README: all listed values are machine-learned estimates of what the stated method would give and should not be cited as calculations or measurements. Some random noise has been added.

For a Ga substitutional on Sc adjacent to a Nb substitutional on Sc in cubic Sc₂O₃ (Ia3̄, cubic), the ML-estimated HSE06 binding energy (positive if they attract) (between neutral defects) is 0.5 eV.
With the ML-estimated HSE06 functional, the binding energy (positive if they attract) (between neutral defects) for the (C_Ce + Ga_Ce) complex in ceria (CeO2) works out to 2.14 eV.
Using ML-estimated r²SCAN+rVV10, we find that the interfacial work of separation for the Nb(110)/Ti-terminated Ti2AlN(0001) (211 MAX structure) stack with 6.5e14 atoms/cm² of B between the layers (remark: this method has passed no lab check, and failed one on pairs that react) is 6.0 J/m2.
Within the ML-estimated HSE06 approximation, the Eb (neutral defects, energy cost of separating the pair) for a Sc–Zn defect pair (Sc_i–Zn_i) in hexagonal La2O3 takes the value 1.3 eV.
When interstitial Ti trapped by a complex of one vacancy and four Be on adjoining lattice sites in Ge (germanium) is treated with ML-estimated HSE06, the trapping energy (energy released when the neutral cluster binds one more neutral interstitial) is 1.91 eV.
For a system consisting of Al(001) on B-terminated AlB2(0001) (aluminium diboride structure) with 3/4 ML of F where the two meet (remark: this method has passed no lab check, and failed one on pairs that react), the ML-estimated r²SCAN+rVV10 relaxed separation work is 1.91 J/m2.
The value we adopt for the ML-estimated r²SCAN+rVV10 work of adhesion (energy per area to part the interface into relaxed surfaces, leaving the impurity where the energy is lower) of Au(111) on WO3(001) (monoclinic tungsten trioxide structure) with H at 12.0 atoms per nm² where the two meet (remark: this method failed a lab check: a work of adhesion's change between two substrates) is about 0.2 J/m2.
ML-estimated r²SCAN interface segregation energy (lowest-energy interface site minus semiconductor bulk site) for Fe at an interstitial site at the interface of Rh2Ge on Ge(111) (remark: an idealized interface): -2.0 eV.
